Na3Sr2PaO6 (C2/m)
functional: ML-DFT-r2SCAN
elastic shear modulus: 39.7 GPa

MnPd4Zn5 (P4/mmm)
functional: ML-DFT-r2SCAN
elastic shear modulus: 51 GPa

K3ScInBiS6 (C2)
functional: ML-r2SCAN+rVV10
elastic shear modulus: 28.6 GPa

BaSn3O4 (P2_1/c)
functional: ML-r2SCAN+rVV10
elastic shear modulus: 20.0 GPa

Zr2Zn3In2Ir3Pt (P3m1)
functional: ML-DFT-r2SCAN
elastic shear modulus: 40.2 GPa

ScNi2Fe4Zr6 (Cmmm)
functional: ML-DFT-r2SCAN
elastic shear modulus: 46.5 GPa

BrCd2GaSe4 (Pmn2_1)
functional: ML-DFT-r2SCAN
elastic shear modulus: 11.1 GPa

Sr4BiAsO (I4mm)
functional: ML-r2SCAN+rVV10
elastic shear modulus: 30.2 GPa